Predictions of a model fitted to DFT for real and hypothetical materials (not first-principles results)

Task: estimate the ML-DFT (r2SCAN) result for the (010) surface of LaYBe2S5 in P-1.
Answer: ionization potential 6.25 eV

Task: estimate the ML-DFT (r2SCAN) result for a (001)-oriented surface of monoclinic Ag₇Hg(AsO₄)(SO₄)Te₂ in P2₁.
Answer: ionization potential 5.82 eV

Task: estimate the ML-r2SCAN+rVV10 result for a (110)-oriented surface of tetragonal CuGaHfS₄ in P4₁22.
Answer: ionization potential 5.60 eV

Task: estimate the ML-r2SCAN+rVV10 result for a (100)-oriented surface of kesterite copper cadmium tin sulfide.
Answer: ionization potential 5.30 eV

Task: estimate the ML-DFT (r2SCAN) result for a (010)-oriented surface of orthorhombic Ba₂PbZrO₆ in Pmc2₁.
Answer: ionization potential 5.90 eV

Task: estimate the ML-DFT (r2SCAN) result for a (100)-oriented surface of tetragonal BaNbO₂N in P4/n.
Answer: ionization potential 4.57 eV

Q: What does ML-DFT (r2SCAN) give for a (010)-oriented surface of monoclinic Ag₂SiTe₃ in Cc?
A: The ionization potential is 5.24 eV.

Q: What does ML-DFT (r2SCAN) give for the (010) surface of Li2ZnGe3Br10 in Cm?
A: The ionization potential is 6.54 eV.

Task: estimate the ML-r2SCAN+rVV10 result for the (013) surface of K2AgVSe4 in Fddd.
Answer: ionization potential 4.69 eV

Task: estimate the ML-DFT (r2SCAN) result for the (111) surface of AlTc3O12 in Ia-3.
Answer: ionization potential 8.54 eV

Q: What does ML-r2SCAN+U+rVV10 give for the (10-2) surface of Li5O9 in P-1?
A: The ionization potential is 5.14 eV.

Task: estimate the ML-r2SCAN+rVV10 result for the (100) surface of Cs6Tl2GeI2Br9 in P2.
Answer: ionization potential 4.93 eV

Task: estimate the ML-DFT (r2SCAN) result for a (310)-oriented surface of monoclinic LaBiW₂O₉ in C2/c.
Answer: ionization potential 7.29 eV

Q: What does ML-DFT (r2SCAN) give for the (010) surface of Th3SnO8 in P2/c?
A: The ionization potential is 6.47 eV.

Task: estimate the ML-DFT (r2SCAN) result for a (01-12)-oriented surface of rhombohedral antimony sulfide (Sb₂S₃) in R-3m.
Answer: ionization potential 5.33 eV

Task: estimate the ML-DFT (r2SCAN) result for a (130)-oriented surface of monoclinic ZnMnTa₂O₈ in C2.
Answer: ionization potential 7.13 eV

Task: estimate the ML-DFT (r2SCAN) result for a (001)-oriented surface of tetragonal Rb₂HgO₂ in I4/mmm.
Answer: ionization potential 3.11 eV

Q: What does ML-r2SCAN+rVV10 give for a (001)-oriented surface of orthorhombic Ca₂Y₂O₅ in Pnma?
A: The ionization potential is 5.26 eV.

Q: What does ML-DFT (r2SCAN) give for the (001) surface of Hg3ZnTe4 in I-42m?
A: The ionization potential is 5.23 eV.

Q: What does ML-DFT (r2SCAN) give for the (010) surface of SrAl4O7 in Pmn21?
A: The ionization potential is 5.97 eV.

Task: estimate the ML-DFT (r2SCAN) result for a (011)-oriented surface of monoclinic Ti(TeO₃)₂ in P2₁/c.
Answer: ionization potential 6.83 eV

Task: estimate the ML-DFT (r2SCAN) result for a (110)-oriented surface of orthorhombic germanium diselenide (GeSe₂) in Ibam.
Answer: ionization potential 6.05 eV

Task: estimate the ML-DFT (r2SCAN) result for the (100) surface of BaSr3Sn2 in P21/m.
Answer: ionization potential 2.10 eV

Task: estimate the ML-DFT (r2SCAN) result for a (001)-oriented surface of tetragonal Ca₂BN₂H in P4/nmm.
Answer: ionization potential 3.69 eV